Values estimated by a neural network for known or invented materials.

Ba2LaBSe5 (Cmc21) | ML-r2SCAN+rVV10 and r2SCAN | highest transverse thin-film piezoelectric coefficient e31,f: 0.251 C/m2
HgGa2Te3Se (Cm) | ML-r2SCAN+rVV10 and r2SCAN | highest transverse thin-film piezoelectric coefficient e31,f: 0.230 C/m2
orthorhombic Ca₂Sr₂Ba₂H₇Cl₄F (Pmm2, #25) | ML-DFT-r2SCAN | highest transverse thin-film piezoelectric coefficient e31,f: 0.190 C/m2
zinc-blende lithium bromide | ML-DFT-r2SCAN | highest transverse thin-film piezoelectric coefficient e31,f: 0.218 C/m2
AlIn4Ga6Cu3Te14 (P-42m) | ML-r2SCAN+rVV10 and r2SCAN | highest transverse thin-film piezoelectric coefficient e31,f: 0.081 C/m2
Ba2MnGe2O7 (P-421m) | ML-r2SCAN+U and HSE06 | highest transverse thin-film piezoelectric coefficient e31,f: 0.113 C/m2
tetragonal Sn₃GeH₁₂C₄O₁₂ (P4̄2c, #112) | ML-r2SCAN+rVV10 and r2SCAN | highest transverse thin-film piezoelectric coefficient e31,f: 0.183 C/m2
tetragonal BeMgSi₂N₄ (I4̄, #82) | ML-DFT-r2SCAN | highest transverse thin-film piezoelectric coefficient e31,f: 0.47 C/m2
tetragonal CaZrAs₂O₈ (I4̄m2, #119) | ML-DFT-r2SCAN | highest transverse thin-film piezoelectric coefficient e31,f: 0.54 C/m2
triclinic Al₂MgTe₃Se (P1, #1) | ML-r2SCAN+rVV10 and r2SCAN | highest transverse thin-film piezoelectric coefficient e31,f: 0.152 C/m2
Sr4Sc2TiSi2O13 (Imm2) | ML-DFT-r2SCAN | highest transverse thin-film piezoelectric coefficient e31,f: 0.80 C/m2
tetragonal NiBeGe₂As₄ (I4̄, #82) | ML-DFT-r2SCAN | highest transverse thin-film piezoelectric coefficient e31,f: 0.231 C/m2
Ga5Sb2PS3 (Pmm2) | ML-DFT-r2SCAN | highest transverse thin-film piezoelectric coefficient e31,f: 0.282 C/m2
cubic AlIrTiMg (F4̄3m, #216) | ML-DFT-r2SCAN | highest transverse thin-film piezoelectric coefficient e31,f: 0.299 C/m2
orthorhombic Na₂GeS₃ (Cmc2₁, #36) | ML-r2SCAN+rVV10 and r2SCAN | highest transverse thin-film piezoelectric coefficient e31,f: 0.272 C/m2
CsNbSb2S7 (C2) | ML-r2SCAN and HSE06 | highest transverse thin-film piezoelectric coefficient e31,f: 0.45 C/m2